These calculated values have been blurred a little, so none is exact

approximate HSE06 predicts that Ca on Hf's site next to Ta on Hf's site in monoclinic HfO2 has a -1/-2 transition level relative to the CBM (downward) of 0.05 eV.